Estimated by a model fitted to DFT

{"formula": "R-3 ZnPtF6(12-32) on P-4m2 InGaSb2(001) [zincblende (100)]", "xc": "ML-r2SCAN+rVV10", "work of separation [J m⁻²]": 0.98}
{"formula": "Ta3Al2C(110) on NbGe2(10-10)", "xc": "ML-r2SCAN+rVV10", "work of separation [J m⁻²]": 3.67}
{"formula": "Fm-3m Rh2P(110) on Fm-3m Mg2Ge(111)", "xc": "ML-r2SCAN+rVV10", "remark": "this method failed a lab check: work of separation", "work of separation [J m⁻²]": 2.01}
{"formula": "Sr(0001) on NdBO3(011)", "xc": "ML-r2SCAN+rVV10", "remark": "this method failed a lab check: work of separation", "work of separation [J m⁻²]": 1.1}
{"formula": "I-42m Ag2BaGeS4(100) on Fm-3m CaF2(111)", "xc": "ML-r2SCAN+rVV10", "work of separation [J m⁻²]": 0.36}
{"formula": "NbPd3(101) on CaO2H2(0001)", "xc": "ML-r2SCAN+rVV10", "remark": "this method failed a lab check: work of separation", "work of separation [J m⁻²]": 1.22}
{"formula": "SiC2N4(100) on P(010)", "xc": "ML-r2SCAN+rVV10", "work of separation [J m⁻²]": 0.25}
{"formula": "SnO2(110) on Rb2HgO2(001)", "xc": "ML-r2SCAN+rVV10", "work of separation [J m⁻²]": 0.46}